Crystal & Space group & Case & Functional & Remark & Result \\
\hline
AlN(0001) contacted by Ti$_{2}$Cu$_{3}$ & - & - & ML-r2SCAN with HSE06 band edges & this method failed a lab check & electron Schottky barrier 2.81 eV \\
F-terminated diamond(001) contacted by PtBi & - & - & ML-r2SCAN with HSE06 band edges & this method failed a lab check & electron Schottky barrier 1.28 eV \\
interface between CuPd(110) and K-terminated KMgF$_{3}$(001) (cubic perovskite type) & - & - & ML-r2SCAN+rVV10 with HSE06 band edges & - & electron Schottky barrier 5.57 eV \\
MgVMoH$_{2}$O$_{7}$ & C2/m & - & ML-DFT (r2SCAN) & - & shear modulus 37.6 GPa \\
W$_{4}$ReN$_{3}$ (3 1 0) & I4/m & - & ML-DFT (r2SCAN) & - & vacuum work function 4.44 eV \\
PdPoO$_{4}$ & Cmmm & - & ML-DFT (r2SCAN) & - & shear modulus 61 GPa \\
Ti$_{2}$HfO$_{6}$ & F$\bar{4}$3m & - & ML-DFT (r2SCAN) & - & shear modulus 36.2 GPa \\
film of Pd$_{4}$Se(001) (P$\bar{4}$2$_{1}$c) on KF(100) (Fm$\bar{3}$m) & - & - & ML-r2SCAN+rVV10 with HSE06 band edges & this method failed a lab check & electron Schottky barrier 3.46 eV \\
Nb3ZnCrGeTe7 & P1 & - & ML-HSE06+D3 & - & estimated band gap 0.08 eV \\
SiGe(110) contacted by NiSb & - & - & ML-DFT (r2SCAN) & - & areal energy density of the interface 0.69 J/m² \\
MnAsO$_{4}$ (manganese(III) arsenate) & I4$_{1}$md & - & ML-r2SCAN+U & - & shear modulus 98 GPa \\
amorphous Se-Ge-In (21 at.% Ge and 17 at.% In, balance Se) & - & - & ML-DFT (r2SCAN) & a learned potential made the glass & static dielectric constant ε$_{0}$ 13.4 \\
BN(0001) (P6$_{3}$/mmc)/BaPbO$_{3}$(121) (Imma) interface, coincidence cell 2 & - & - & ML-r2SCAN+rVV10 & this method failed a lab check & ideal work of separation 0.42 J/m² \\
NaGa$_{5}$S$_{8}$ (0 1 0) & Pmma & - & ML-DFT (r2SCAN) & - & surface energy per unit area 0.31 J/m² \\
Hf5MoC2B4 & P-3m1 & - & ML-DFT (r2SCAN) & - & estimated band gap 0.00 eV \\
a-Al$_{2}$O$_{3}$ covered by Ta$_{3}$Rh & - & - & ML-DFT (r2SCAN) & a learned potential made the glass; this method failed a lab check & effective workfunction Φ$_{eff}$ 3.95 eV \\
Mg3CdCu2Ni6O12 & Pmmn & - & ML-r2SCAN+U+rVV10, with HSE06's ε∞ & - & total (electronic + ionic) dielectric constant 12.3 \\
Zr$_{4}$In$_{2}$N (0 0 1) & I4$_{1}$/amd & - & ML-DFT (PBEsol) & - & vacuum work function 3.83 eV \\
SrMoO$_{4}$(001) (I4$_{1}$/a) on Rb$_{2}$O(100) (Fm$\bar{3}$m) & - & - & ML-r2SCAN+rVV10 with HSE06 band edges & - & valence-band edge of SrMoO$_{4}$ above that of Rb$_{2}$O -4.32 eV \\
InAlAs (In fraction 0.5625)/InGaAs (In fraction 0.125) heterojunction grown on InP(001) & - & - & ML-HSE06 + SOC & this method failed a lab check & conduction-band edge of In$_{0.125}$Ga$_{0.875}$As above that of In$_{0.5625}$Al$_{0.4375}$As -0.31 eV \\
Tb$_{12}$V$_{2}$Te$_{3}$Se$_{12}$ & P6$_{3}$/mmc & - & ML-r2SCAN+rVV10 & - & formation enthalpy -1.91 eV per atom \\
TlTaI$_{3}$Br$_{2}$Cl & P1 & - & ML-r2SCAN+rVV10 & - & formation enthalpy -0.89 eV per atom \\
ZnIn$_{2}$SnAs$_{4}$ & I$\bar{4}$2m & arsenic vacancy (VAs) & ML-hybrid DFT (HSE06) & further charges may be stable & acceptor ionization energy (0/-1) 0.59 eV \\
6H-SiC(0001) contacted by Cr$_{3}$Ge & - & - & ML-DFT (r2SCAN) & - & areal energy density of the interface 2.49 J/m² \\
single-layer h-BN on a NbSe$_{2}$ electrode & - & - & ML-r2SCAN+rVV10 with HSE06 band edges & this method failed a lab check & electron Schottky barrier 3.99 eV \\
NbNi3 on AlAs(110) & - & - & ML-DFT (r2SCAN) & - & areal energy density of the interface 1.03 J/m² \\
SiGe (Ge fraction 0.71875)/SiGe (Ge fraction 0.3125) heterojunction grown on Ge(001) & - & - & ML-HSE06 + SOC & this method failed a lab check & conduction-band edge of Si$_{0.6875}$Ge$_{0.3125}$ above that of Si$_{0.28125}$Ge$_{0.71875}$ -0.41 eV \\
NaAgGe$_{9}$Te$_{3}$Se$_{3}$ & Cm & fluorine on the selenium site (FSe) & ML-r2SCAN+rVV10 with HSE06 band edges & further charges may be stable & trap level E$_{t}$ − E$_{v}$ (+1/0) 0.35 eV \\
Sn2O(CN2) & Pccn & - & ML-DFT (r2SCAN) & - & hole effective mass 0.57 m0 \\
amorphous Se-As-Ge (39 at.% As and 15 at.% Ge, balance Se) & - & - & ML-r2SCAN with HSE06's shift & a learned potential made the glass; this method failed a lab check & estimated Tauc band gap 1.36 eV \\
Mg3La on AlP(001) & - & - & ML-r2SCAN with HSE06 band edges & this method failed a lab check & electron Schottky barrier 0.30 eV \\
SiSe$_{2}$ (silicon diselenide) & Ibam & fluorine on the selenium site (FSe) & ML-DD-RSH-CAM & further charges may be stable & trap level E$_{t}$ − E$_{v}$ (+1/0) 1.60 eV \\